Estimated by a model fitted to DFT

Calculations on Fm-3m VN(100) on Pnma ZrPtGe(001) with estimated r²SCAN+rVV10 yield an ideal work of separation (W_sep) of 1.73 J m-2.